Surrogate-model predictions

[surrogate HSE06] hafnon, HfSiO4, H at an interstitial site paired with a single N interstitial at nearest-neighbour distance: binding energy when E_F lies at mid-gap = 1.84 eV
[surrogate HSE06] HfZrO4 (Pc), complex of arsenic at a hafnium site and silicon on the hafnium site, an ordered alloy: charge-neutral pair binding energy = 0.52 eV